| crystal | space group | system | method | wavenumber below which vibrational modes carry 50% of the heat current [cm^-1] |
|---|---|---|---|---|
| Ba₃La₄Hf₃As₃O₂₁ | P1, No. 1 | 300 K | ML-r2SCAN | 44.3 |
| Cd₂ZnSe₂S | Cmc2₁, No. 36 | 300 K | ML-r2SCAN+rVV10 | 26.6 |
| sodium germanate | Cmc2₁, No. 36 | 300 K | ML-r2SCAN | 63.9 |
| NdNiSb | F-43m | at 300 K | ML-r2SCAN | 76.3 |
| KLi3InB3S2O14 | P-1 | at 300 K | ML-r2SCAN | 49.1 |
| tantalum indium gallium oxide (Ta₆InGaO₁₂) | Pna2₁, No. 33 | 300 K | ML-r2SCAN+U | 58.2 |
| indium sulfide (In₄S₃) | Pnnm, No. 58 | 300 K | ML-r2SCAN+rVV10 | 25.6 |
| magnesium cadmium telluride (MgCdTe₂) | Pmn2₁, No. 31 | 300 K | ML-r2SCAN+rVV10 | 23.8 |
| Ca₃Ga₇AgTe₂S₁₂ | I4/mcm, No. 140 | 300 K | ML-r2SCAN+rVV10 | 35.5 |
| TbClS | Pnma, No. 62 | 300 K | ML-r2SCAN | 47.9 |
| NdSeF | P4/nmm, No. 129 | 300 K | ML-r2SCAN | 68.6 |
| Rb2ZnSiSn2Se2 | C2/m | at 300 K | ML-r2SCAN+rVV10 | 32.3 |
| Li8Si3Hg3Bi2Se16 | C2 | at 300 K | ML-r2SCAN+rVV10 | 19.7 |
| K3AlAgBi3S6O2 | C2 | at 300 K | ML-r2SCAN | 26.0 |
| cesium aluminum thallium fluoride (CsAlTlF₇) | Fmm2, No. 42 | 300 K | ML-r2SCAN | 56.2 |
| MnV₂Te₂S₂ | C2/m, No. 12 | 300 K | ML-r2SCAN | 50.1 |